Surrogate-model predictions

{"compound": "Ni(111) deposited on rock salt-structured ZrC(110)", "method": "surrogate r²SCAN+rVV10", "remark": "this method has passed no lab check, and failed one on pairs that react", "work of separation [J/m²]": 4.4}
{"compound": "tetragonal Zr5Te4(100)/cubic HoTl(110) stack", "method": "surrogate r²SCAN+rVV10", "work of separation [J/m²]": 1.2}
{"compound": "C40 NbGe2(0001)/fcc Au(100) stack", "method": "surrogate r²SCAN+rVV10", "work of separation [J/m²]": 2.6}
{"compound": "Nb(110) on ZrN(110) (rock salt structure)", "method": "surrogate r²SCAN+rVV10", "remark": "this method has passed no lab check, and failed one on pairs that react", "work of separation [J/m²]": 3.8}
{"compound": "hexagonal Zr5Si3(0001)/cubic CdF2(111) stack", "method": "surrogate r²SCAN+rVV10", "remark": "this method failed a lab check: work of separation", "work of separation [J/m²]": 2.1}
{"compound": "Pt3Sn(111) on TaN(11−20) (ε-TaN structure)", "method": "surrogate r²SCAN+rVV10", "remark": "this method has passed no lab check, and failed one on pairs that react", "work of separation [J/m²]": 1.5}
{"compound": "P63/mmc Zn(0001) on P-3m1 Ge2Sb2Te5(0001)", "method": "surrogate r²SCAN+rVV10", "remark": "this method failed a lab check: work of separation", "work of separation [J/m²]": 0.5}
{"compound": "cubic Co2MnGa(100)/oP10-CrB4(101) stack", "method": "surrogate r²SCAN+rVV10", "work of separation [J/m²]": 4.7}
{"compound": "tetragonal Nb3B2(100)/orthorhombic AuSn4(001) stack", "method": "surrogate r²SCAN+rVV10", "work of separation [J/m²]": 2.5}
{"compound": "orthorhombic Rb2PtS2(011)/hexagonal ZnS(10-10) [4H polytype] stack", "method": "surrogate r²SCAN+rVV10", "work of separation [J/m²]": 0.6}
{"compound": "FeB-type ZrGe(010)/rhombohedral NiS(11-20) stack", "method": "surrogate r²SCAN+rVV10", "work of separation [J/m²]": 2.4}
{"compound": "rhombohedral Y2C(10-14)/orthorhombic SiSe2(010) stack", "method": "surrogate r²SCAN+rVV10", "remark": "this method failed a lab check: work of separation", "work of separation [J/m²]": 2.1}